Estimated by a model fitted to DFT

With ML-r2SCAN+rVV10, we obtain for orthorhombic SrCO3(101) with a hexagonal Ru(10-11) overlayer (remark: this method failed a lab check: work of separation) a separation work of 0.8 J/m².
Calculations on I-4 Ti3Ge(110) on P63mc CdSe(11-20) with ML-r2SCAN+rVV10 (remark: this method failed a lab check: work of separation) yield a separation work of 1.7 J/m².
Calculations on orthorhombic BaAg2(011) with a fcc Al(111) overlayer with ML-r2SCAN+rVV10 yield a separation work of 1.3 J/m².
With ML-r2SCAN+rVV10, we obtain for Pm-3m YMg(110) on Pm-3m HfIr3(110) a separation work of 4.7 J/m².
With ML-r2SCAN+rVV10, we obtain for P-3m1 SiTe2(0001) on P42/mbc SeO2(100) (remark: this method failed a lab check: work of separation) a separation work of 0.2 J/m².
With ML-r2SCAN+rVV10, we obtain for brownmillerite Ba2In2O5(100) with a tetragonal Y2BiO2(001) overlayer (remark: this method failed a lab check: work of separation) a separation work of 3.3 J/m².
With ML-r2SCAN+rVV10, we obtain for P-6m2 TaN(10-10) on Pm-3m BaZrO3(100) (remark: this method failed a lab check: work of separation) a separation work of 1.7 J/m².
Calculations on P-6m2 WC(10-10) on R-3m Y2C(10-14) with ML-r2SCAN+rVV10 yield a separation work of 3.2 J/m².
With ML-r2SCAN+rVV10, we obtain for hexagonal BaAgSb(10-12) with a fcc Cu(100) overlayer (remark: this method failed a lab check: work of separation) a separation work of 1.7 J/m².
Calculations on β′-NbRu(111) with a rutile RuO2(101) overlayer with ML-r2SCAN+rVV10 yield a separation work of 4 J/m².
Calculations on anti-ThCr2Si2-type Gd2BiO2(001) with a hexagonal ScB2(11-20) overlayer with ML-r2SCAN+rVV10 yield a separation work of 2.3 J/m².
Calculations on tetragonal Ta3B2(111) with an orthorhombic Co2Si(101) overlayer with ML-r2SCAN+rVV10 yield a separation work of 5.5 J/m².
Calculations on cubic Fe(110) with a tetragonal Zr3Te(110) overlayer with ML-r2SCAN+rVV10 yield a separation work of 4 J/m².
Calculations on Ti(0001) on a Si-ended 312 MAX-structured Ti3SiC2(0001) substrate with ML-r2SCAN+rVV10 (remark: this method has passed no lab check, and failed one on pairs that react) yield an ideal work of separation (W_sep) of 4.7 J/m².
With ML-r2SCAN+rVV10, we obtain for Pnnm CrB4(001) on C2/m TaTe2(20-1) a separation work of 1 J/m².
Calculations on bcc Ta(110) with a η′-Cu6Sn5(100) overlayer with ML-r2SCAN+rVV10 yield a separation work of 3.2 J/m².
Calculations on tetragonal NbAs(001) with a hexagonal YCu5(10-10) overlayer with ML-r2SCAN+rVV10 yield a separation work of 3.2 J/m².
With ML-r2SCAN+rVV10, we obtain for fcc Pt(100) with an orthorhombic Cr3C2(001) overlayer a separation work of 5.6 J/m².
Calculations on hexagonal Be(0001) with an orthorhombic AuSn4(001) overlayer with ML-r2SCAN+rVV10 yield a separation work of 1.3 J/m².
Calculations on orthorhombic Bi2O2S(021) with an orthorhombic Pt3Ge2(101) overlayer with ML-r2SCAN+rVV10 (remark: this method failed a lab check: work of separation) yield a separation work of 0.9 J/m².
With ML-r2SCAN+rVV10, we obtain for Cmcm NiB(010) on Fm-3m Ag(111) a separation work of 2.2 J/m².
With ML-r2SCAN+rVV10, we obtain for α-V3S(110) with a hexagonal LaZn5(0001) overlayer a separation work of 2.6 J/m².
Calculations on AlB2-type ThNi2(0001) with a hexagonal Co(10-10) overlayer with ML-r2SCAN+rVV10 yield a separation work of 4 J/m².
Calculations on Sr(001) on a CrB-structured VB(101) substrate with ML-r2SCAN+rVV10 (remark: this method has passed no lab check, and failed one on pairs that react) yield an ideal work of separation (W_sep) of 1.9 J/m².